Estimates from a network trained on simulations for materials that may not exist:

At the ML-r²SCAN+rVV10 level, monoclinic cesium tetrachloroaurate (space group P2$_{1}$/c, #14) shows a mean electron effective mass of 2.63 electron masses.